# Learned estimates of DFT results for possibly hypothetical materials (not calculations)

Ca2Ru4ScMg(10-10) surface (R-3m, rhombohedral) / ML-r2SCAN meta-GGA / γ_surf 1.06 J/m²
amorphous Ge33Se67 (at.%) / ML-r2SCAN meta-GGA (remark: a learned potential made the glass) / ε_s 8.3
R-3m KHoS2(10-14) on P4/nmm LaOF(001), fit 2 / ML-r2SCAN+rVV10 with HSE06 band edges (remark: 4f levels left out) / E_v(KHoS2) - E_v(LaOF) 1.32 eV
BeCu on diamond(110) / ML-r2SCAN with HSE06 band edges (remark: this method failed a lab check) / Schottky barrier to the conduction band 4.40 eV
NpPaCs2O6 (P4/mmm, tetragonal) / ML-HSE06 hybrid DFT / predicted VBM–CBM gap 2.90 eV
Mg2SrAs2 (P-3m1, trigonal), native Sr interstitial (Sr_i) / ML-HSE06 hybrid DFT (remark: further charges may be stable) / (+1/0) defect level above the top of the valence band 1.94 eV
Gd3N (Pnma), (203) surface / ML-r2SCAN meta-GGA / WF 3.04 eV
amorphous (P2O5)0.282(TiO2)0.269(HfO2)0.256(MgO)0.192 / ML-r2SCAN with HSE06's shift (remark: a learned potential made the glass; this method failed a lab check) / predicted Tauc band gap 4.38 eV
HfW2 (100) (Fd-3m) on a TiSe (10-10) (P63/mmc) substrate / ML-r2SCAN+rVV10 (remark: this method failed a lab check) / work of separation (WoS) 3.06 J/m²
Na5AlO4 (P21/m) / ML-r2SCAN meta-GGA / r2SCAN-BTE orientationally averaged lattice thermal conductivity at 300 K in the isotopically pure limit 2.78 W m⁻¹ K⁻¹
Na2MoO4 (P-1), N on O's site / ML-HSE06 hybrid DFT (remark: further charges may be stable) / (0/-1) defect level above the top of the valence band 2.71 eV
Ga2PtCa(100) surface (Cmcm, orthorhombic) / ML-r2SCAN meta-GGA / γ_surf 1.21 J/m²